Machine-learning estimates, not calculations

[ML-estimated r2SCAN+rVV10] monoclinic Ag2SiS3(001) with a cubic LaS(100) overlayer (remark: this method failed a lab check: work of separation): work of separation = 0.82 J/m²
[ML-estimated r2SCAN+rVV10] cubic InSb(111)A with a hexagonal NbSe2(0001) overlayer (remark: this method failed a lab check: work of separation): work of separation = 0.52 J/m²
[ML-estimated r2SCAN+rVV10] tetragonal Nb5Si3(100) with a cubic PtAl(110) overlayer: work of separation = 3.76 J/m²
[ML-estimated r2SCAN+rVV10] orthorhombic CaTiO3(010) with a tetragonal CsAgO(110) overlayer: work of separation = 0.51 J/m²
[ML-estimated r2SCAN+rVV10] Cu(001)/α-cristobalite-structured SiO2(111) interface (remark: this method failed a lab check: a work of adhesion's change between two substrates): work of separation = 0.82 J/m²
[ML-estimated r2SCAN+rVV10] Imma BaAg2(011) on P63/mmc Tb(10-10): work of separation = 1.35 J/m²
[ML-estimated r2SCAN+rVV10] Ta(110)/Mg-ended KMgF3(001) interface (remark: this method failed a lab check: a work of adhesion's change between two substrates): work of separation = 0.61 J/m²
[ML-estimated r2SCAN+rVV10] hexagonal Ti2InN(0001) with a cubic SrTl(100) overlayer: work of separation = 2.72 J/m²
[ML-estimated r2SCAN+rVV10] F-43m CdSe(110) on Fm-3m LiCl(100): work of separation = 0.21 J/m²
[ML-estimated r2SCAN+rVV10] Ag(001)/Y-ended YB2(11−21) interface (remark: this method has passed no lab check, and failed one on pairs that react): work of separation = 1.93 J/m²
[ML-estimated r2SCAN+rVV10] Pbcn Mo2C(101) on Pnnm Zr2Se(010): work of separation = 3.88 J/m²
[ML-estimated r2SCAN+rVV10] monoclinic Ba3P14(010) with a tetragonal Hf2Si(001) overlayer (remark: this method failed a lab check: work of separation): work of separation = 2.86 J/m²
[ML-estimated r2SCAN+rVV10] β-Co(111) with an orthorhombic ZrSi(001) overlayer: work of separation = 3.55 J/m²
[ML-estimated r2SCAN+rVV10] I4/mmm HfH2(112) on Pm-3m Na3OCl(100) (remark: this method failed a lab check: work of separation): work of separation = 1.98 J/m²
[ML-estimated r2SCAN+rVV10] C2 Ni5Ge3(110) on F-43m BP(111)B (remark: this method failed a lab check: work of separation): work of separation = 3.07 J/m²
[ML-estimated r2SCAN+rVV10] hexagonal MoSe2(0001) with an InSe(0001) (P6_3/mmc) overlayer: work of separation = 0.27 J/m²
[ML-estimated r2SCAN+rVV10] cubic ScNiBi(110) with a γ-Ni(111) overlayer (remark: this method failed a lab check: work of separation): work of separation = 2.99 J/m²
[ML-estimated r2SCAN+rVV10] P-3m1 ZrSe2(0001) on Fm-3m CaF2(111): work of separation = 0.28 J/m²
[ML-estimated r2SCAN+rVV10] orthorhombic Ru2Si(010) with a cubic TiIr3(110) overlayer: work of separation = 4.95 J/m²
[ML-estimated r2SCAN+rVV10] hexagonal BeO(0001)A with a tetragonal Hf2Ge(112) overlayer (remark: this method failed a lab check: work of separation): work of separation = 2.38 J/m²
[ML-estimated r2SCAN+rVV10] Co(0001)/Ta-ended ε-TaN-structured TaN(0001) interface (remark: this method has passed no lab check, and failed one on pairs that react): work of separation = 5.69 J/m²
[ML-estimated r2SCAN+rVV10] fcc Cu(100) with a monoclinic Ni3Sn4(20-1) overlayer: work of separation = 2.49 J/m²
[ML-estimated r2SCAN+rVV10] I4/m Nb5Se4(100) on R3m GeTe(11-20) (remark: this method failed a lab check: work of separation): work of separation = 0.27 J/m²
[ML-estimated r2SCAN+rVV10] cubic LaH2(110) with a tetragonal Nb4O5(100) overlayer: work of separation = 2.54 J/m²